formula & symmetry & method & result \\
\hline
Rb2Na4Ba6Sr3S12 & R3 & ML-vdW-DF-cx & predicted band gap 2.57 eV \\
TaPd$_3$/AlGaAs$_2$(110) interface & - & ML-r2SCAN & specific interface energy γ$_i$ 0.62 J m⁻² \\
ordered Ba$_2$Sr$_{0.5}$Ca$_{0.5}$UO$_6$ & P312, no. 149 & ML-HSE06 & predicted band gap 4.06 eV \\
Ca$_2$La$_7$Al$_4$Au$_6$ & P6/mmm, no. 191 & ML-r2SCAN & plasma energy ħω_p 2.29 eV \\